| formula | space group | case | functional | isotopically pure lattice thermal conductivity [W/(m K)] |
|---|---|---|---|---|
| LaPSeSr | No. 160 | 300 K | ML-r2SCAN+rVV10 | 8.0 |